tetragonal Bi2O2Se(112) deposited on tetragonal NbAs(001) by ML-r2SCAN+rVV10 (remark: this method failed a lab check) -> separation work 2.91 J/m^2
Si–B–Al–O–N glass (23.5 at.% Si, 11.4 at.% B, 1.8 at.% Al, 56.3 at.% O and 7 at.% N) by ML-r2SCAN with HSE06's shift (remark: a learned potential made the glass; this method failed a lab check) -> estimated optical band gap (Tauc) 6.35 eV
orthorhombic GeSe(001)/tetragonal Ba2ZnN2(001) heterojunction, lattice match 3 by ML-r2SCAN+rVV10 with HSE06 band edges -> VBO (GeSe − Ba2ZnN2) -0.58 eV
Sr2CaSi2O7 (space group P-421m) by ML-r2SCAN -> shear modulus μ 42.5 GPa
Y3Zn11 (space group Immm) by ML-r2SCAN -> shear modulus μ 43.1 GPa
K6MgZn2Si3S12(001) surface (space group P2) by ML-r2SCAN -> surface energy γ 0.29 J/m^2
Co(0001)/CaF2(111) by ML-r2SCAN+rVV10 with HSE06 band edges -> n-SBH 3.79 eV
Ag2Sn2Hg3TeS7 (space group C2/c) by ML-r2SCAN+rVV10 -> effective mass of electrons 0.125 m₀
Cu2AgZn (space group Pmmn) by ML-r2SCAN -> estimated VBM–CBM gap 0.00 eV
anti-Ruddlesden-Popper Ca4P2O(110) deposited on cubic MgS(100) by ML-r2SCAN+rVV10 (remark: this method failed a lab check) -> separation work 0.52 J/m^2
monolayer HfSe2 on VTe2 by ML-r2SCAN+rVV10 with HSE06 band edges (remark: this method failed a lab check) -> n-SBH 0.27 eV
Sc3Ta6Si4Sn2(001) surface (space group P2/m) by ML-r2SCAN -> E_ad of C using r²SCAN 2.84 eV